Rough figures, taken from calculations and perturbed at random.

Q: What is the approximate HSE06+SOC segregation energy from the bulk for C_Si at the a-Ti0.62(Si,Ge)0.38/Si0.5Ge0.5 contact (sample 1, plane 4, site 2, neighbours: 2 Ge, 2 Si)? A: about -0.10 eV.
Entry for the indium impurity occupying silicon site 1 in plane 3, surrounded by 4 Si, at an amorphous Ti0.50Si0.50 contact on silicon (sample 11): approximate r2SCAN (VASP, relaxed, spin orbit: False) segregation energy from the bulk = about -0.7 eV.
Modelling the selenium impurity occupying silicon site 2 in plane 3, surrounded by 4 Si, at an amorphous Ti0.50Si0.50 contact on silicon (sample 1) with approximate r2SCAN (Ansatz, unrelaxed), one finds that the segregation energy from the bulk is -0.4 eV.
Within approximate HSE06+SOC, the segregation energy from the bulk for Sn for Si in plane 3 (site 1, with 4 Si as neighbours) at a contact of amorphous Ti0.50Si0.50 on Si, sample 17 comes to 0.16 eV.
Estimated segregation energy from the bulk for B for Si in the film (site 4, with 3 Ti, 1 Ge and 2 Si as neighbours) at a contact of amorphous Ti0.50(Si,Ge)0.50 on Si0.5Ge0.5, wide sample 9 (approximate r2SCAN (Ansatz, unrelaxed)): about -0.1 eV.
What does approximate HSE06+SOC give for the segregation energy from the bulk of As for Si in plane 2 (site 4, with 1 Ti and 4 Si as neighbours) at a contact of amorphous Ti0.50Si0.50 on Si, sample 15? -0.5 eV.
According to approximate r2SCAN (VASP, relaxed), the segregation energy from the bulk for the Se_Ge substitutional defect with 1 Ti, 1 Ge and 2 Si nearest neighbors at site 3 in plane 3 of Si0.5Ge0.5/a-Ti0.62(Si,Ge)0.38 interface sample 3 equals about -1.74 eV.
